Neural-network predictions for real and hypothetical materials

compound & functional & remark & work of adhesion W$_{ad}$ for rigid separation [J/m²] \\
\hline
Re3Pt on amorphous HfO2 & ML-DFT (r2SCAN) & a learned potential made the glass & 2.3 \\
largely disordered ScNb on amorphous ZrO2 & ML-DFT (r2SCAN) & a learned potential made the glass & 4.8 \\